Crystal  Symmetry  Case  Method  Remark  Result
In2Ta  Fddd  -  ML-DFT-r2SCAN  without LO-TO splitting  highest phonon wavenumber at q = 0 (without LO–TO splitting) 207 cm^-1
As2Ba6NP  P21/c  -  ML-r2SCAN+rVV10  -  electron effective mass m* 0.4 m0
C12H15ClFN  P21  -  ML-r2SCAN+rVV10  -  G 4.7 GPa
Cr3Ge2O18PbRuW2 (001)  P-1  from the bulk band edges  ML-r2SCAN+U  -  ionization potential 5.4 eV
amorphous Al0.8Si0.2O1.6/monolayer MoSe2 interface  -  -  ML-r2SCAN with hybrid band edges  a learned potential made the glass; this method failed a lab check  conduction band offset (CBO, Al0.8Si0.2O1.6 relative to MoSe2) 1.8 eV
Zn0.5625Mg0.4375S0.6875Se0.3125/ZnSe0.8125Te0.1875 interface, (110) orientation, at the in-plane lattice constant of Ge  -  -  ML-HSE06+SOC  this method failed a lab check  electron barrier from Zn0.5625Mg0.4375S0.6875Se0.3125 into ZnSe0.8125Te0.1875 -0.1 eV
monolayer InSe in contact with Ga(010)  -  -  ML-r2SCAN+rVV10 with HSE06 band edges  this method failed a lab check  electron barrier height 0.3 eV
As in Cu at 500 K  -  -  ML-DFT-r2SCAN  -  free energy of grain boundary segregation -0.6 eV
Ga2O3(100) (C2/m) with a CaCl2(010) (Pnnm) overlayer  -  -  ML-r2SCAN+rVV10 with HSE06 band edges  -  hole barrier from CaCl2 into Ga2O3 0.3 eV
In(101) (I4/mmm) on a V2Se9(110) (C2/c) substrate  -  -  ML-r2SCAN+rVV10 with HSE06 band edges  this method failed a lab check  electron barrier height 0.7 eV
AgBe2InTe4  I-4  (103) surface  ML-r2SCAN+rVV10  -  γ_surf 0.6 J/m^2
AgSe2Sn  R-3m  neutral vacancy on the silver sublattice (VAg), in the silver-rich limit  ML-DFT-r2SCAN  -  E_form 0.3 eV
O in Ag at 600 K  -  -  ML-DFT-r2SCAN  -  free energy of grain boundary segregation -0.4 eV
CsGdSe4Tl2  P21/c  interstitial hydrogen (H_i)  ML-r2SCAN+rVV10 with HSE06 band edges  further charges may be stable  (+/0) defect level above the top of the valence band 0.7 eV
TiH2(101) (I4/mmm) on a Mg3Nb6O11(01-12) (P-3m1) substrate  -  -  ML-r2SCAN+rVV10 with HSE06 band edges  this method failed a lab check  electron barrier height 0.5 eV
Li2MgO4Ti  I-4m2  -  ML-r2SCAN+rVV10  -  compression modulus 153 GPa
Cu2O  Pn-3m  fluorine at the oxygen position (FO), under the most favorable growth conditions for the defect  ML-r2SCAN with HSE06 band edges  further charges may be stable  formation energy ΔEf with the Fermi level at the center of the bandgap 1.3 eV
In0.3125Al0.1875Ga0.5As/Al0.875Ga0.125As0.9375Sb0.0625 on GaAs(001)  -  -  ML-HSE06+SOC  this method failed a lab check  electron barrier from In0.3125Al0.1875Ga0.5As into Al0.875Ga0.125As0.9375Sb0.0625 0.2 eV
GaAs0.3125Sb0.6875/AlAs0.4375Sb0.5625 interface, (001) orientation, at the in-plane lattice constant of InAs  -  -  ML-HSE06+SOC  this method failed a lab check  hole barrier from GaAs0.3125Sb0.6875 into AlAs0.4375Sb0.5625 0.5 eV
ScYZn4  I4/mmm  -  ML-DFT-r2SCAN  -  bulk resistivity at room temperature 28 micro-ohm cm
Mg15MnMo2Se18  C2/m  -  ML-DFT-r2SCAN  -  compression modulus 69 GPa
F5Rb2Sb  Cmcm  -  ML-DFT-r2SCAN  -  low-frequency dielectric constant 7
AgBa4Mg3  P4/mmm  -  ML-DFT-r2SCAN  -  compression modulus 18 GPa
As0.54Ga0.41Si0.05 glass  -  -  an ML model of a learned potential  -  density ρ 4.7 g cm⁻³
FSbSe (10-10)  P3m1  from the bulk band edges  ML-DFT-HSE06  -  ionization potential 5.4 eV
Mo2HfIr2Ag  Pm  -  ML-DFT-r2SCAN  -  bulk resistivity at room temperature 30 micro-ohm cm
Ca3O4Sn  C2/m  tin vacancy (V_Sn) diffusion, ion charge: 2, path: the easiest  ML-r2SCAN on a learned potential's paths  -  diffusion barrier 1.6 eV
Cu2Sm2Tl  Cmmm  -  ML-DFT-r2SCAN  -  plasma frequency 4.2 eV
AgF6P  Cc  -  ML-r2SCAN+rVV10  -  compression modulus 24 GPa
LaNaS2Te2Zn2 (0001)  R-3m  -  ML-r2SCAN+rVV10  -  γ_surf 0.4 J/m^2
Cd2P10Si4SnSr3  P-1  temperature: 300  ML-DFT-r2SCAN  -  r2SCAN-BTE orientationally averaged lattice thermal conductivity at 300 K in the isotopically pure limit 1.5 W m⁻¹ K⁻¹
As2Ni9Sb  Pn-3  -  ML-DFT-r2SCAN  -  plasma frequency 2.9 eV